* MnInAlTe4 (space group #82), antisite indium on the aluminum sublattice, in the growth that favours it most: ML-r²SCAN+rVV10 with HSE06 band edges (remark: further charges may be stable) E_form (EF at midgap) 0.04 eV
* Sr2HgTe3 (space group #43), antisite tellurium on the mercury sublattice, in the growth that favours it most: ML-r²SCAN with HSE06 band edges (remark: further charges may be stable) E_form (EF at midgap) 1.28 eV
* BeGeAsP (space group P-1), Be vacancy, in the growth that favours it most: ML-r²SCAN with HSE06 band edges (remark: further charges may be stable) E_form (EF at midgap) 1.98 eV
* ZnFe2O4 (space group #74), native zinc interstitial, in the growth that favours it most: ML-r²SCAN with HSE06 band edges (remark: further charges may be stable) E_form (EF at midgap) 1.66 eV
* K2CuAsS4 (space group #70), nickel atom occupying a copper lattice site, in the growth that favours it most: ML-r²SCAN with HSE06 band edges (remark: further charges may be stable) E_form (EF at midgap) 0.62 eV
* InSb (space group #186), phosphorus atom occupying an indium lattice site: an ML model of the study of a defect (r²SCAN+rVV10, against HSE06's band edges) (remark: further charges may be stable) defect formation energy (DFE) with EF at the center of the band gap, under defect-favoring growth conditions 1.62 eV
* ZnSnF6 (space group #148), native zinc interstitial, in the growth that favours it most: ML-r²SCAN with HSE06 band edges (remark: further charges may be stable) E_form (EF at midgap) -1.22 eV
* CaSb4Te7 (space group #164), tin atom occupying an antimony lattice site: an ML model of the study of a defect (r²SCAN+rVV10, against HSE06's band edges) (remark: further charges may be stable) defect formation energy (DFE) with EF at the center of the band gap, under defect-favoring growth conditions -0.27 eV
* RbGeTe3 (space group #148), carbon atom occupying a tellurium lattice site, in the growth that favours it most: ML-r²SCAN+rVV10 with HSE06 band edges (remark: further charges may be stable) E_form (EF at midgap) 4.27 eV
* CsSeCN (space group Pnma), interstitial Zr, in the growth that favours it most: ML-r²SCAN+rVV10 with HSE06 band edges (remark: further charges may be stable) E_form (EF at midgap) 5.44 eV
* MgZrN2 (space group #194), cobalt atom occupying a magnesium lattice site, in the growth that favours it most: ML-r²SCAN with HSE06 band edges (remark: further charges may be stable) E_form (EF at midgap) 1.67 eV
* sulvanite-type Cu3TaTe4, niobium atom occupying a copper lattice site, in the growth that favours it most: ML-r²SCAN+rVV10 with HSE06 band edges (remark: further charges may be stable) E_form (EF at midgap) 2.10 eV
* ZrO2 (space group #14), sodium interstitial, in the growth that favours it most: ML-r²SCAN with HSE06 band edges (remark: further charges may be stable) E_form (EF at midgap) 0.93 eV
* Zn2Si2AsP3 (space group C2), Se on As's site, in the growth that favours it most: ML-r²SCAN with HSE06 band edges (remark: further charges may be stable) E_form (EF at midgap) 0.62 eV
* Th3NpN6 (space group R-3), N vacancy, in the growth that favours it most: ML-r²SCAN with HSE06 band edges (remark: further charges may be stable) E_form (EF at midgap) 0.42 eV
* TiAs2O7 (space group #15), iodine atom occupying an oxygen lattice site, in the growth that favours it most: ML-r²SCAN with HSE06 band edges (remark: further charges may be stable) E_form (EF at midgap) 2.36 eV
* MgZn3Te4 (space group P-43m), Bi on Te's site: an ML model of the study of a defect (r²SCAN+rVV10, against HSE06's band edges, with one trapped carrier's self-interaction removed) (remark: further charges may be stable) defect formation energy (DFE) with EF at the center of the band gap, under defect-favoring growth conditions 0.92 eV
* ordered Hg0.5Cd0.5BeTe2 (space group #82), hydrogen interstitial: an ML model of the study of a defect (r²SCAN, against HSE06's band edges) (remark: further charges may be stable) defect formation energy (DFE) with EF at the center of the band gap, under defect-favoring growth conditions 1.94 eV
* ordered CdSnAs0.5P1.5 (space group #5), praseodymium atom occupying a tin lattice site, in the growth that favours it most: ML-r²SCAN with HSE06 band edges (remark: further charges may be stable) E_form (EF at midgap) 2.40 eV
* Zn3BeSe4 (space group #215), chromium atom occupying a zinc lattice site: an ML model of the study of a defect (r²SCAN, against HSE06's band edges) (remark: further charges may be stable) defect formation energy (DFE) with EF at the center of the band gap, under defect-favoring growth conditions 0.90 eV
* BaGe7P10 (space group #142), germanium-site vacancy, in the growth that favours it most: ML-r²SCAN with HSE06 band edges (remark: further charges may be stable) E_form (EF at midgap) 1.29 eV
* MgHg2S3 (space group #44), silver interstitial: an ML model of the study of a defect (r²SCAN+rVV10, against HSE06's band edges) (remark: further charges may be stable) defect formation energy (DFE) with EF at the center of the band gap, under defect-favoring growth conditions 0.45 eV
* Dy7Y2O11F5 (space group #1), yttrium-site vacancy, in the growth that favours it most: ML-r²SCAN with HSE06 band edges (remark: further charges may be stable) E_form (EF at midgap) 1.79 eV
* NaCaSiO3(OH) (space group P21), interstitial O, in the growth that favours it most: ML-r²SCAN with HSE06 band edges (remark: further charges may be stable) E_form (EF at midgap) 2.22 eV